Predictions of a model fitted to DFT for possibly hypothetical materials (not simulated directly):

When a Sb(0001)/Hf-terminated SrHfO3(010) (orthorhombic perovskite type) stack is calculated with ML-r²SCAN+rVV10 with HSE06 band edges, the electron barrier is 3.36 eV.

We ran ML-r²SCAN+rVV10 with HSE06 band edges on a Zn(0001)/Sr-terminated SrHfO3(010) (orthorhombic perovskite type) stack and found that its electron barrier is 2.36 eV.

We ran ML-r²SCAN+rVV10 with HSE06 band edges on a Mg(0001)/CaF2(110) (fluorite type) stack and found that its electron barrier is 2.69 eV.

When W(110) on V2O5(001) (shcherbinaite structure) is calculated with ML-r²SCAN+rVV10 with HSE06 band edges, the electron barrier is 0.37 eV.